At the ML-r2SCAN meta-GGA level, the (1 1 1) surface plane of Ga2Mn6O (space group Fm-3m, #225) shows a tensile surface stress averaged over directions of 0.81 N/m.
According to ML-r2SCAN meta-GGA, the (111) surface of Ba2ZrSnO6 (space group Fm-3m) has a tensile surface stress averaged over directions of -1.23 N/m.
At the ML-r2SCAN meta-GGA level, the (0 0 1) surface plane of barium aluminate (BaAl2O4) (space group Pnma, #62) shows a tensile surface stress averaged over directions of 1.56 N/m.
According to ML-r2SCAN meta-GGA, the (10-12) surface of RuSn (space group P63/mmc) has a tensile surface stress averaged over directions of 1.05 N/m.
At the ML-r2SCAN meta-GGA level, the (0 0 1) surface plane of barium sulfate (BaSO4) (space group P21/c, #14) shows a tensile surface stress averaged over directions of 0.85 N/m.
According to ML-r2SCAN+rVV10, the (1 1 0) surface plane of Ge5Se7 (space group C2/m, #12) has a tensile surface stress averaged over directions of 0.20 N/m.
At the ML-r2SCAN meta-GGA level, the (0001) surface of Pu4SeS2 (space group R-3m) shows a tensile surface stress averaged over directions of 0.20 N/m.
At the ML-r2SCAN meta-GGA level, the (1 0 0) surface plane of CoSc2Si2 (space group C2/m, #12) shows a tensile surface stress averaged over directions of 1.16 N/m.
At the ML-r2SCAN meta-GGA level, the (1 0 0) surface plane of GeRhY (space group Imm2, #44) shows a tensile surface stress averaged over directions of 1.83 N/m.
At the ML-r2SCAN meta-GGA level, the (10-10) surface of Y8CuMo3 (space group P63mc) shows a tensile surface stress averaged over directions of 0.87 N/m.
At the ML-r2SCAN meta-GGA level, the (1 0 0) surface plane of GeNSc3 (space group Cmcm, #63) shows a tensile surface stress averaged over directions of 0.99 N/m.
At the ML-r2SCAN meta-GGA level, the (1 0 0) surface plane of CTa3Y3 (space group Fd-3m, #227) shows a tensile surface stress averaged over directions of 1.30 N/m.
At the ML-r2SCAN meta-GGA level, the (2 1 3) surface plane of Al4Ta3 (space group I4/mmm, #139) shows a tensile surface stress averaged over directions of 2.52 N/m.
At the ML-r2SCAN meta-GGA level, the (11-22) surface of Co3Ni3Ir (space group P63/m) shows a tensile surface stress averaged over directions of 2.29 N/m.
According to ML-r2SCAN meta-GGA, the (1 3 0) surface plane of Ca2MnSe5Th (space group Cmc21, #36) has a tensile surface stress averaged over directions of 0.46 N/m.
At the ML-r2SCAN meta-GGA level, the (0 1 0) surface plane of antimony phosphate (SbPO4) (space group Pbcn, #60) shows a tensile surface stress averaged over directions of 0.34 N/m.
According to ML-r2SCAN meta-GGA, the (21-30) surface plane of magnesium oxide (MgO) (space group P63mc, #186) has a tensile surface stress averaged over directions of -0.58 N/m.
At the ML-r2SCAN+rVV10 level, the (2 0 -1) surface plane of K2S7SmV2 (space group C2, #5) shows a tensile surface stress averaged over directions of 0.14 N/m.
According to ML-r2SCAN meta-GGA, the (100) surface of Zn2HfO4 (space group Pbam) has a tensile surface stress averaged over directions of -0.62 N/m.
At the ML-r2SCAN meta-GGA level, the (10-10) surface plane of B2FeHf6 (space group P-62m, #189) shows a tensile surface stress averaged over directions of 1.43 N/m.
At the ML-r2SCAN+rVV10 level, the (0001) surface of Sn (space group R-3m) shows a tensile surface stress averaged over directions of 0.46 N/m.
According to ML-r2SCAN meta-GGA, the (1 0 0) surface plane of cobalt disulfide (CoS2) (space group Pa-3, #205) has a tensile surface stress averaged over directions of 2.60 N/m.
According to ML-r2SCAN meta-GGA, the (0 1 0) surface plane of I5O2U2 (space group Cmmm, #65) has a tensile surface stress averaged over directions of 0.03 N/m.
According to ML-r2SCAN meta-GGA, the (1 0 0) surface plane of PtTm3 (space group Pnma, #62) has a tensile surface stress averaged over directions of 0.77 N/m.